ML-r2SCAN gives Ca2Ir4ZnSn3 (P-6m2) a Young's modulus of elasticity of 78 GPa.

ML-PBEsol predicts that Ba3Al2Zr2 (R-3m) has a Young's modulus of elasticity of 31.3 GPa.

ML-r2SCAN gives C4H9Br2NO2 (P212121) a Young's modulus of elasticity of 14.1 GPa.

ML-r2SCAN gives trigonal K14Cd2O9 (P-3) a Young's modulus of elasticity of 42.0 GPa.

ML-r2SCAN predicts that hexagonal Sc2Al3In3N8 (P63/mmc) has a Young's modulus of elasticity of 226 GPa.

ML-r2SCAN gives H4YZn5 (P4/mmm) a Young's modulus of elasticity of 99 GPa.

ML-r2SCAN+U gives triclinic Ra2Mg2Cr4Fe3O19 (P1) a Young's modulus of elasticity of 92 GPa.

ML-r2SCAN gives AcMoN3 (R3c) a Young's modulus of elasticity of 129 GPa.

ML-r2SCAN gives monoclinic Hf9Ag5Ir2Rh2 (P21/m) a Young's modulus of elasticity of 128 GPa.

ML-r2SCAN+U gives monoclinic MgVO(PO4) (C2/c) a Young's modulus of elasticity of 178 GPa.

ML-r2SCAN+U predicts that hexagonal Ca2W3O8 (P63mc) has a Young's modulus of elasticity of 114 GPa.

ML-r2SCAN+rVV10 predicts that monoclinic Sr5Ta2O10 (Pc) has a Young's modulus of elasticity of 140 GPa.

ML-r2SCAN+U+rVV10 predicts that K9Rb6Ti3Ge2As30 (Cm) has a Young's modulus of elasticity of 26.5 GPa.

ML-r2SCAN predicts that orthorhombic SrGdLuO4 (Imma) has a Young's modulus of elasticity of 121 GPa.

ML-r2SCAN gives monoclinic LaYHf2O7 (Cc) a Young's modulus of elasticity of 222 GPa.

ML-r2SCAN gives rhombohedral Sc3MgAg4 (R-3m) a Young's modulus of elasticity of 85 GPa.

ML-r2SCAN gives Pa2AuAl3 (P63/mmc) a Young's modulus of elasticity of 179 GPa.

ML-r2SCAN gives orthorhombic Sn2RhCo (Cmcm) a Young's modulus of elasticity of 145 GPa.

ML-r2SCAN+rVV10 gives tetragonal Y5AuMo4 (I4/m) a Young's modulus of elasticity of 100 GPa.

ML-r2SCAN+rVV10 gives trigonal Zn3Si2S6 (P-31c) a Young's modulus of elasticity of 60 GPa.

ML-r2SCAN+rVV10 predicts that triclinic Si8H9CoNO6 (P-1) has a Young's modulus of elasticity of 28.8 GPa.

ML-r2SCAN predicts that As2CdO4 (P-1) has a Young's modulus of elasticity of 48.8 GPa.

ML-r2SCAN+rVV10 predicts that monoclinic IrSbBa (P21/c) has a Young's modulus of elasticity of 62 GPa.

ML-r2SCAN predicts that rhombohedral Ti3PdZn (R-3m) has a Young's modulus of elasticity of 139 GPa.